melt-quenched amorphous Ti-doped SnO$_{2}$ (10 cation % Ti) by ML-r2SCAN+rVV10 (remark: a learned potential made the glass) → modulus of elasticity in tension 128 GPa
a-Ni-P-Ta-Nb (28 at.% P, 18 at.% Ta and 8 at.% Nb, balance Ni) by ML-r²SCAN (remark: a learned potential made the glass; the modulus is about 15% above a fully relaxed glass's) → modulus of elasticity in tension 157 GPa
amorphous Ga82Y18 oxide by ML-r2SCAN+rVV10 (remark: a learned potential made the glass) → modulus of elasticity in tension 113 GPa
a-Fe-B-Si (18 at.% B and 3 at.% Si, balance Fe) by ML-r²SCAN (remark: a learned potential made the glass; the modulus is about 15% above a fully relaxed glass's) → modulus of elasticity in tension 172 GPa